largely disordered Sc electrode on a-SiO$_2$ by ML-r2SCAN (remark: a learned potential made the glass) -> unrelaxed work of separation 4.3 J/m²
tetragonal GeSb$_2$V$_4$(100) slab (space group I4/mcm) by ML-r2SCAN -> work function 4.5 eV
Cu3Au-type VIr$_3$(100)/cubic RbF(100) junction by ML-r2SCAN+rVV10 (remark: this method failed a lab check) -> work of separation 0.7 J/m²
C (space group P63/mmc), dilute N solute on C's site by ML-r2SCAN+rVV10 -> heat of solution from its element 1.0 eV
tetragonal AlCa$_2$F$_{13}$Li$_9$N (space group I4mm) by ML-r2SCAN -> estimated band gap 3.2 eV
Ta4BTe5 (space group C2/m) by ML-rev-vdW-DF2 -> formation energy -0.4 eV/atom
glassy Sb$_{25}$Ge$_9$Se$_{59}$Te$_7$ by ML-r2SCAN (remark: a learned potential made the glass) -> static dielectric constant 20
cubic N$_4$NbSc$_3$ (space group Pm$\bar{3}$m) by ML-PBEsol -> bulk modulus 251 GPa
fcc Cu, lanthanum dissolved at low concentration by ML-r2SCAN -> heat of solution from its element 2.3 eV
orthorhombic Ba$_5$Ga$_6$Ge$_3$NiSr (space group Pca2$_1$) by ML-r2SCAN+rVV10 -> shear modulus 23 GPa
Be$_3$W electrode on a-ZrO$_2$, with 2 O/nm² at the interface by ML-r2SCAN (remark: a learned potential made the glass; this method failed a lab check) -> effective work function 3.8 eV
orthorhombic NiO$_3$Si (space group Pbcn) by ML-r2SCAN+U and HSE06 -> static dielectric constant 7
monoclinic Hf$_4$MgO$_{32}$Sr$_{23}$ (space group Cm) by ML-r2SCAN0 -> static dielectric constant 13
orthorhombic MgO$_4$Zr$_3$ (space group Cmmm) by ML-r2SCAN -> plasma frequency 3.4 eV
amorphous Hf48Zr27Ta25 oxide by ML-r2SCAN with HSE06's shift (remark: a learned potential made the glass; this method failed a lab check) -> estimated Tauc gap 4.9 eV
rhombohedral AlLa$_3$O$_{18}$PtSc$_6$ (space group R$\bar{3}$m) by ML-HSE06 -> estimated band gap 1.1 eV
tetragonal AgCsTe (space group P4/nmm), silver-site cadmium by ML-DD-RSH-CAM (remark: further charges may be stable) -> transition level above valence band (0/-1) 2.0 eV
monoclinic F$_7$Fe$_3$Hg$_3$O$_5$ (space group C2) by ML-r2SCAN+U -> hole mass 6 m_e
HfRh2Al5 (space group I4/mmm), (101) surface by ML-PBEsol -> work function 4.5 eV
amorphous SiO$_2$/HfO$_2$ with a mixed-oxide dipole layer (75% Ca, 25% B) by ML-r2SCAN (remark: a learned potential made the glass; this method failed a lab check; the HfO2 is largely crystalline) -> threshold shift -0.72 V
crystalline NbRe electrode on a-HfO$_2$, with 2 O/nm² at the interface by ML-r2SCAN (remark: a learned potential made the glass) -> unrelaxed work of separation 3.1 J/m²
triclinic Fe$_7$La$_3$LuO$_{20}$Tl$_7$ (space group P$\bar{1}$) by ML-r2SCANh -> formation energy -2.0 eV/atom
monoclinic O$_6$Pd$_3$Rb (space group C2/m) by ML-r2SCAN -> hole mass 5 m_e
triclinic C$_{36}$H$_{24}$N$_6$O$_8$S$_4$Zn$_2$ (space group P$\bar{1}$), N_S + S_N antisite pair, charge: 0 by ML-r2SCAN -> energy to exchange two nearby atoms 1.0 eV